Machine-learning estimates for possibly hypothetical materials (not first-principles results)

orthorhombic Na2OHCl (Pnma, orthorhombic), Cl monovacancy
functional: ML-DD-RSH-CAM
remark: further charges may be stable
(+/0) charge transition level above the VBM: 6.41 eV

orthorhombic CrNb14Ti (Cmmm, orthorhombic)
functional: ML-DFT-r2SCAN
bulk modulus B: 160 GPa

monoclinic OsMgAg2O4 (P2/m, monoclinic)
functional: ML-r²SCAN+U
elastic shear modulus: 42.9 GPa

amorphous Zr11.8Si8.2Nb7.9Al4.9O67.2
functional: ML-r²SCAN+rVV10
remark: a learned potential made the glass
gravimetric density: 4.12 g/cm^3

hexagonal AsTa3O9 (P6_322, hexagonal)
functional: ML-HSE06, on the structure from r²SCANh
HSE06 electronic dielectric constant: 4.67

monoclinic ordered CdGeAs1.5P0.5 (C2, monoclinic), Mn substituting for Cd
functional: ML-DFT-HSE06
remark: further charges may be stable
(+/0) charge transition level above the VBM: 0.01 eV

monoclinic InCOF4 (P2_1, monoclinic)
functional: ML-r²SCAN+rVV10
bulk modulus B: 33.3 GPa

monoclinic Mn3AsP2S9 (C2/c, monoclinic)
functional: ML-r²SCAN+rVV10
estimated E_gap: 1.61 eV

Zn0.0625Mg0.9375S0.0625Se0.9375/In0.1875Al0.75Ga0.0625As0.6875Sb0.3125 interface, (110) orientation, at the in-plane lattice constant of GaAs
functional: ML-HSE06 with spin–orbit coupling
remark: this method failed a lab check
valence band step from In0.1875Al0.75Ga0.0625As0.6875Sb0.3125 to Zn0.0625Mg0.9375S0.0625Se0.9375: -2.10 eV

Al16Zn7In28FePd9 (Cm)
functional: ML-DFT-r2SCAN
plasma energy ħω_p: 3.50 eV

Pt(001)–Ti-terminated TiB2(0001) interface
functional: ML-r²SCAN+rVV10
remark: this method failed a lab check
W_sep: 6.40 J/m2

V2Co2TcIr2W (P-42m)
functional: ML-DFT-PBEsol
room-temperature resistivity: 27.6 μΩ-cm

hexagonal Mo2GaC(10-10)/triclinic In4Sn3O12(01-1) stack
functional: ML-r²SCAN+rVV10 with HSE06 band edges
remark: this method failed a lab check
electron injection barrier: -0.48 eV

tetragonal Al4GaTi (116) (I4/mmm, tetragonal)
functional: ML-DFT-PBEsol
electron work function: 4.27 eV

KCu6Ag6Pd9Se20 (P4/mmm)
functional: ML-DFT-r2SCAN
elastic shear modulus: 19.7 GPa

NaPSi2O6 (C2/c)
functional: ML-r²SCAN+U
remark: without LO-TO splitting
highest optical phonon frequency at Γ: 1216 1/cm